## Ca5Au3 on c-BN(001)
ML-r2SCAN with HSE06 band edges results
remark: this method failed a lab check
Schottky barrier to the conduction band: 3.2 eV

## Ta deposited on ZnO(000-1)
ML-r2SCAN with HSE06 band edges results
remark: this method failed a lab check
Schottky barrier to the conduction band: 0.0 eV